formula  functional  remark  Schottky barrier height for electrons [eV]
Fm-3m Au(111) contact on P2/c Lu2WO6(001)  ML-r²SCAN+rVV10 with HSE06 band edges  this method failed a lab check  1.5
Pm-3m PrMg(110) contact on R3c LiTaO3(11-20)  ML-r²SCAN+rVV10 with HSE06 band edges  this method failed a lab check; 4f levels left out  0.5
I4/mcm FeSn2(110) contact on Pm-3m KMgF3(100)  ML-r²SCAN+rVV10 with HSE06 band edges  this method failed a lab check  4.2
Cmcm ScSi(001) contact on P-3c1 Mg4Ta2O9(0001)  ML-r²SCAN+rVV10 with HSE06 band edges  this method failed a lab check  1.5
Fm-3m InTe(100) contact on P6_3mc ZnO(11-20)  ML-r²SCAN+rVV10 with HSE06 band edges  this method failed a lab check  0.2
Pnma NiSi(001) on P-3m1 TiS2(0001)  ML-r²SCAN+rVV10 with HSE06 band edges  this method failed a lab check  0.2
P63/mmc Re(0001) on I4/mcm BaTe2(100)  ML-r²SCAN+rVV10 with HSE06 band edges  this method failed a lab check  1.0
Pnma SrRuO3(010) on Pnma MgB4(100)  ML-r²SCAN+rVV10 with HSE06 band edges  this method failed a lab check  1.2
C2/m Ni3Sn4(001) on Pm-3m CsBr(110)  ML-r²SCAN+rVV10 with HSE06 band edges  this method failed a lab check  2.5
R32 Ni3Se2(10-11) on Ia-3 In2O3(100), fit 2  ML-r²SCAN+rVV10 with HSE06 band edges  this method failed a lab check  -0.1
Pnma Pt2Ge3(100) contact on Pmc2_1 ScAlN2(010) [wurtzite (10-10)]  ML-r²SCAN+rVV10 with HSE06 band edges  this method failed a lab check  2.2
Fm-3m CoSi2(110) contact on Pmc2_1 AlGaN2(010) [wurtzite (10-10)]  ML-r²SCAN+rVV10 with HSE06 band edges  this method failed a lab check  1.8
Pm-3m Ba3SnO(111) contact on Pmn2_1 Cu2HgSiSe4(010)  ML-r²SCAN+rVV10 with HSE06 band edges  this method failed a lab check  0.1
Cmcm Hf3AlN(001) contact on Pnma LaScO3(001), lattice match 2  ML-r²SCAN+rVV10 with HSE06 band edges  this method failed a lab check  1.5
Pnma Fe3C(110) contact on Pnma MgB4(100)  ML-r²SCAN+rVV10 with HSE06 band edges  this method failed a lab check  1.0
Fddd TiGe2(010) on P-42m AgIn5Se8(001)  ML-r²SCAN+rVV10 with HSE06 band edges  this method failed a lab check  0.1